BSnTaO6 (Pna21) was studied in ML-HSE, where its predicted band gap equals 4.96 eV.
Within ML-r²SCAN, V_Po^0 in Zr3Po (I-4) (at the Po-rich extreme) is found to have a formation energy of 3.67 eV.